Calculated results with some random noise added

* β-Si3N4 (P63/m), B on Si's site next to P on Si's site: approximate HSE06 hybrid DFT binding energy (positive if they attract) (B_Si(-1) + P_Si(+1) → B_Si–P_Si(0)) 0.78 eV
* diamond cubic Si (Fd-3m), Ga on Si's site next to interstitial Mn: approximate HSE06 hybrid DFT binding energy (positive if they attract) (Fermi level at mid-gap) 0.61 eV